Predictions of a model fitted to DFT for possibly hypothetical materials (not first-principles results):

When rock-salt TbP is calculated with ML-HSE06 hybrid DFT (remark: 4f levels left out), the estimated band gap is 0.00 eV.
When MgZnGa4Cu6Si2 [P4/mmm] is calculated with ML-DFT (PBEsol), the shear modulus is 32.3 GPa.
When amorphous GeAsPSe (atomic ratio Ge:As:P:Se = 16:36:16:32) is calculated with ML-r2SCAN+rVV10 (remark: a learned potential made the glass), the density is 4.31 g/cm³.
We ran ML-r2SCAN with HSE06 band edges on a CaAu₅ contact on Ge (001) (remark: this method failed a lab check) and found that its electron barrier is 0.42 eV.